Machine-learning estimates, not calculations

Fe on Hf's site next to interstitial H in monoclinic HfO2 was studied in ML-estimated HSE06, where its charge-neutral pair binding energy equals 4.89 eV.